Machine-learning estimates, not calculations

{"formula": "wurtzite GaN", "sg": "P63mc", "case": "Ca_Ga substitution next to Hf substituting for Ga", "xc": "surrogate HSE06", "remark": "shallow levels aren't counted", "depth of the +1/0 level below the CBM [eV]": 3.05}
{"formula": "Hf0.5Zr0.5O2 in hafnia's polar orthorhombic form, with Hf and Zr in alternate (001) planes", "case": "Cd_Zr-Ti_Hf pair", "xc": "ML-estimated HSE06", "remark": "shallow levels aren't counted", "transition level below conduction band (+2/+1) [eV]": 5.22}
{"formula": "monoclinic ZrO2", "sg": "P21/c", "case": "complex of Cl replacing an O atom and P on the O site", "xc": "estimated HSE06", "remark": "shallow levels aren't counted", "transition level below conduction band (0/-1) [eV]": 0.28}
{"formula": "germanium", "case": "one Ni atom in an interstitial position paired with S substituting for Ge at nearest-neighbour distance", "xc": "ML-estimated HSE06", "remark": "shallow levels aren't counted", "+1/0 transition level relative to the CBM (downward) [eV]": 0.5}
{"formula": "rhombohedral LaAlO3", "sg": "R-3c", "case": "nearest-neighbour pair of substitutional As on the La site and Sb occupying one Al site", "xc": "ML-estimated HSE06", "remark": "shallow levels aren't counted", "distance of the +2/0 level below the conduction band [eV]": 1.78}
{"formula": "α-Al2O3", "case": "complex of iron substituting for aluminum and a Si_Al substitution", "xc": "estimated HSE06", "remark": "shallow levels aren't counted", "transition level below conduction band (+2/+1) [eV]": 7.42}
{"formula": "SiGe, ordered as zinc blende (the real alloy is random)", "case": "C on Si's site next to interstitial Cr", "xc": "ML-predicted HSE06", "remark": "shallow levels aren't counted", "energy of the +1/0 transition below the conduction band bottom [eV]": 0.41}
{"formula": "low quartz (SiO2)", "case": "extra, interstitial copper atom beside phosphorus replacing an oxygen atom", "xc": "surrogate HSE06", "remark": "shallow levels aren't counted", "energy of the +1/0 transition below the conduction band bottom [eV]": 4.58}
{"formula": "cassiterite (SnO2)", "case": "Li on the Sn site next to N replacing an O atom", "xc": "ML-HSE06", "remark": "shallow levels aren't counted", "ε(0/-1) measured down from the conduction band edge [eV]": 0.69}
{"formula": "InGaZnO4", "sg": "P2/m", "case": "Ag at a Ga site paired with substitutional Mg on the Ga sublattice, an ordered alloy", "xc": "surrogate HSE06", "remark": "shallow levels aren't counted", "distance of the -1/-2 level below the conduction band [eV]": 1.69}
{"formula": "diamond cubic Si", "case": "Sb occupying one Si site immediately neighbouring Pd occupying one Si site", "xc": "ML-HSE06", "remark": "shallow levels aren't counted", "ε(+1/0) measured down from the conduction band edge [eV]": 0.62}
{"formula": "4H-SiC", "case": "magnesium substituting for silicon paired with scandium on the carbon site", "xc": "ML-estimated HSE06", "remark": "shallow levels aren't counted", "energy of the +2/+1 transition below the conduction band bottom [eV]": 2.74}
{"formula": "bixbyite In2O3", "case": "I substituting for O in the first coordination shell of the Mg_In substitutional defect", "xc": "ML-predicted HSE06", "remark": "shallow levels aren't counted", "transition level below conduction band (+2/0) [eV]": 1.49}
{"formula": "A-La2O3", "case": "complex of an extra O atom between lattice sites and Mg on the La sublattice at nearest-neighbour separation", "xc": "surrogate HSE06", "remark": "shallow levels aren't counted", "ε(+1/-1) measured down from the conduction band edge [eV]": 4.2}
{"formula": "zinc-blende InP", "case": "1NN complex of one Li atom in an interstitial position with the Ni interstitial", "xc": "ML-estimated HSE06", "remark": "shallow levels aren't counted", "E_C − ε(+2/+1) [eV]": 1.28}
{"formula": "wurtzite ZnO", "case": "complex of a single Fe interstitial and Cu on the Zn sublattice at nearest-neighbour separation", "xc": "ML-predicted HSE06", "remark": "shallow levels aren't counted", "energy of the +3/+2 transition below the conduction band bottom [eV]": 2.17}
{"formula": "Si2N2O", "sg": "Cmc21", "case": "first-neighbour pair formed by one Sb atom in place of a host Si atom and B on the Si sublattice", "xc": "ML-estimated HSE06", "remark": "shallow levels aren't counted", "transition level below conduction band (0/-2) [eV]": 2.04}
{"formula": "cubic Sc2O3", "sg": "Ia-3", "case": "Ca on the Sc site next to a H_i interstitial", "xc": "ML-predicted HSE06", "remark": "shallow levels aren't counted", "transition level below conduction band (0/-2) [eV]": 1.6}
{"formula": "β-Ga2O3", "case": "one Zr atom in place of a host Ga atom paired with W on the Ga sublattice at nearest-neighbour distance", "xc": "estimated HSE06", "remark": "shallow levels aren't counted", "depth of the +3/+2 level below the CBM [eV]": 2.14}
{"formula": "cuprite Cu2O", "case": "Na on Cu's site next to Ta on Cu's site", "xc": "ML-predicted HSE06", "remark": "shallow levels aren't counted", "transition level below conduction band (+1/0) [eV]": 0.34}
{"formula": "zircon, ZrSiO4", "case": "boron in place of one zirconium atom next to a beryllium interstitial", "xc": "ML-HSE06", "remark": "shallow levels aren't counted", "transition level below conduction band (+2/+1) [eV]": 6.39}
{"formula": "rock-salt MgO", "case": "complex of the oxygen vacancy and an extra, interstitial chromium atom", "xc": "ML-predicted HSE06", "remark": "shallow levels aren't counted", "ε(+3/+2) measured down from the conduction band edge [eV]": 4.25}
{"formula": "β-Si3N4", "case": "Li_i defect paired with the N monovacancy at nearest-neighbour distance", "xc": "ML-predicted HSE06", "remark": "shallow levels aren't counted", "charge transition level (+2/0) below the conduction band minimum [eV]": 3.96}
{"formula": "wurtzite AlN", "sg": "P63mc", "case": "Mn-on-Al substitution paired with an extra N atom between lattice sites at nearest-neighbour distance", "xc": "ML-predicted HSE06", "remark": "shallow levels aren't counted", "ε(+1/0) measured down from the conduction band edge [eV]": 3.97}
{"formula": "CuAu-I ordered InGaAs2", "sg": "P-4m2", "case": "Si at an As site next to a Co interstitial, an ordered alloy", "xc": "ML-HSE06", "remark": "shallow levels aren't counted", "+1/0 transition level relative to the CBM (downward) [eV]": 0.26}
{"formula": "zinc-blende GaAs", "case": "As on Ga's site next to Sr on Ga's site", "xc": "surrogate HSE06", "remark": "shallow levels aren't counted", "depth of the +1/0 level below the CBM [eV]": 0.53}
{"formula": "monoclinic HfO2", "sg": "P21/c", "case": "Se_O-Li_i complex", "xc": "ML-HSE06", "remark": "shallow levels aren't counted", "depth of the +5/+3 level below the CBM [eV]": 4.7}
{"formula": "zinc-blende ZnS", "sg": "F-43m", "case": "complex of substitutional F on the S site and a single Ga atom replacing Zn at nearest-neighbour separation", "xc": "ML-estimated HSE06", "remark": "shallow levels aren't counted", "transition level below conduction band (+2/0) [eV]": 1.47}
{"formula": "zinc-blende ZnSe", "sg": "F-43m", "case": "complex of oxygen at a selenium site and a chlorine interstitial", "xc": "estimated HSE06", "remark": "shallow levels aren't counted", "CBM-referenced depth of ε(0/-1) [eV]": 1.58}
{"formula": "ZnTe", "sg": "F-43m", "case": "Ga on the Zn site paired with Ti on the Zn site", "xc": "surrogate HSE06", "remark": "shallow levels aren't counted", "ε(+3/+2) measured down from the conduction band edge [eV]": 2.11}
{"formula": "wurtzite BeO", "sg": "P63mc", "case": "S on O's site next to interstitial F", "xc": "ML-HSE06", "remark": "shallow levels aren't counted", "transition level below conduction band (-1/-3) [eV]": 0.84}